All values below are estimates from a machine-learned model of what the named method would give, not calculations or measurements. Some random noise has been added.

Note on a Ga dopant on a Si site neighboring a La dopant on a Ge site in zinc-blende SiGe (long-range-ordered alloy): E_bind (neutral defects, positive = bound) with ML-predicted HSE06 is about 0.6 eV.
[ML-predicted HSE06] The E_bind for neutral defects (energy released on pairing) for a defect pair of an O interstitial and a Si atom occupying an O lattice site in ZnGaInO4 (#10, ordered alloy structure) is 5.32 eV.
For Pd₂Si(112̄1) covered first with S at a dose of 1.1e15 cm^-2 and then with Hf(0001) (remark: this method has passed no lab check, and failed one on pairs that react), ML-predicted r²SCAN+rVV10 gives the interfacial work of separation as 1.33 J/m2.
The pair binding energy (neutral defects, energy cost of separating the pair) for the molybdenum-niobium pair (Mo(i)–Nb(Be)) in wurtzite BeO (P6_3mc), according to ML-predicted HSE06, is 0.48 eV.
